Formula & Space group & Method & Remark & Result \\
\hline
Rb$_2$NbI$_5$Cl & I4mm, no. 107 & ML-DFT-HSE06 & - & estimated energy band gap 1.38 eV \\
LaSrFeCO$_6$ & Pc, no. 7 & ML-r2SCAN+U and HSE06 & - & high-frequency dielectric constant 4.16 \\
Hf$_4$C$_2$BiTe & P$\bar{6}$m2, no. 187 & ML-DFT-r2SCAN & - & estimated energy band gap 0.00 eV \\
As$_{0.37}$Te$_{0.47}$Se$_{0.16}$ glass & - & ML-r2SCAN+rVV10 & a learned potential made the glass & Young's modulus 18.1 GPa \\
Na$_{12}$I$_4$Br$_7$F & Immm, no. 71 & ML-r2SCAN+rVV10 & - & enthalpy of formation -1.76 eV atom⁻¹ \\
CsK$_3$BaZn$_3$BrF$_{15}$ & Cc, no. 9 & ML-GW (G0W0@HSE06) & - & estimated energy band gap 5.51 eV \\
In$_{0.52}$Sn$_{0.25}$W$_{0.15}$Ga$_{0.08}$O$_{1.85}$ glass & - & ML-r2SCAN+rVV10 & a learned potential made the glass & density 6.75 g cm⁻³ \\
ErTh$_2$Al$_4$ & P4$_1$2$_1$2, no. 92 & ML-r2SCAN+rVV10 & 4f levels left out & estimated energy band gap 0.00 eV \\
junction between GaP$_{0.75}$As$_{0.25}$ and Ga$_{0.5}$Al$_{0.5}$As, coherently strained to (001)-oriented In$_{0.8125}$Ga$_{0.1875}$P & - & ML-HSE06+SOC & this method failed a lab check & valence band offset of GaAs$_{0.25}$P$_{0.75}$ with respect to Al$_{0.5}$Ga$_{0.5}$As 0.14 eV \\
Ti$_2$Ni$_2$RhIrAl$_2$ & P$\bar{4}$m2, no. 115 & ML-DFT-r2SCAN & - & compression modulus 201 GPa \\
junction between Cd$_{0.375}$Mg$_{0.625}$S$_{0.125}$Te$_{0.875}$ and CdTe$_{0.8125}$Se$_{0.1875}$, coherently strained to (001)-oriented InAs$_{0.375}$P$_{0.625}$ & - & ML-HSE06+SOC & this method failed a lab check & conduction band offset of CdSe$_{0.1875}$Te$_{0.8125}$ with respect to Cd$_{0.375}$Mg$_{0.625}$S$_{0.125}$Te$_{0.875}$ -0.61 eV \\
Ba8Rh3Ag & R-3m & ML-DFT-r2SCAN & - & compression modulus 13.5 GPa \\